Properties predicted by machine learning for known or invented materials (not first-principles results).

According to ML-DFT-r2SCAN, Zr9TiC2N4O4 (I4/mmm) has an imaginary part of the interband dielectric function at 0.75 eV of 47.0.

At the ML-r2SCAN shifted to the HSE06 gap level, monoclinic Mo₃W₂Mg₅Ca₁₀O₃₀ (#12) shows a long-wavelength refractive index of 2.12.

At the ML-r2SCAN+rVV10 shifted to the HSE06 gap level, monoclinic Hf₂Cs₃As₅S₁₈ (#9) shows an ideal solar cell efficiency η (thickness L = 0.5 μm, direct absorption) of 5.1 %.

At the ML-DFT-r2SCAN level, monoclinic Ca₂MoO₇Ti (#4) shows a me* along c of 4.0 m_e.